Learned estimates of DFT results for known or invented materials (not first-principles results)

Crystal  Space group  System  Theory  Remark  Defect's formation energy in mid-gap, under the growth that favours it [eV]
orthorhombic ordered In0.5Al0.5N  Pmc21  Si_Al defect  an ML model of the study of a defect (r²SCAN, against HSE06's band edges)  further charges may be stable  -0.69